{"compound": "HfPdZn2", "space_group": "Cmcm, no. 63", "method": "ML-DFT (r2SCAN)", "estimated VBM–CBM gap [eV]": 0.00}